Machine-learning estimates, not calculations

When the nearest-neighbour pair of S on the Si sublattice and O occupying one C site in 4H-SiC is calculated with ML-HSE06, the binding energy, neutral complex from neutral partners is 2.4 eV.